Crystal	Method	Rigid work of separation [J m-2]
monolayer TiS3 on Pd(111)	ML-r²SCAN+rVV10	1.71